Estimates, from a fitted model

For each compound: ML-estimated band gap [eV]; ML-estimated room-temperature thermal conductivity [W/(m K)]; ML-estimated formation enthalpy [eV/atom]; ML-estimated Debye characteristic temperature [K]; ML-estimated high-frequency permittivity
Pr$_3$AsO$_3$ is 1.2 2.04 -3.12 315 7.2
CaAg2HfSe4 is 1.5 0.56 -1.12 179 7.8
K$_4$SiP$_2$S$_8$ is 3.4 0.99 -1.08 223 3.8
Rb$_2$KVCl$_6$ [Fm$\bar{3}$m, cubic] is 2.5 0.90 -2.01 184 2.7
Sm$_{0.1}$Tm$_{0.9}$V$_2$BiO$_8$ is 2.7 2.11 -2.55 350 4.8
Pb$_{0.9}$Sr$_{0.1}$Se is 0.43 1.03 -0.64 174 20
RbBr$_{0.95}$Cl$_{0.05}$ is 7.0 2.10 -2.04 137 2.3
Ba3O9Sb2Te [P-3c1] is 3.2 1.16 -2.27 308 4.1
Mg$_{0.47}$Cd$_{0.53}$Se is 2.8 3.61 -1.07 209 5.0
AsS$_{0.95}$Se$_{0.05}$ is 2.2 1.39 -0.17 175 7.2
VPSe is 0.35 4.46 -0.72 431 16
BaNa4MnP4N10 is 3.2 3.47 -0.87 550 4.0
ClN3O6Sr is 3.5 1.41 -0.92 263 2.7
Na$_{0.44}$K$_{0.56}$AsSe$_2$ is 1.9 0.88 -0.64 170 6.1
Y$_4$GaAsSe$_9$ [Aea2, orthorhombic] is 1.6 0.76 -1.55 248 7.7
Na0.95Li0.05ZnBO3 [P-1] is 3.1 2.55 -2.28 420 2.7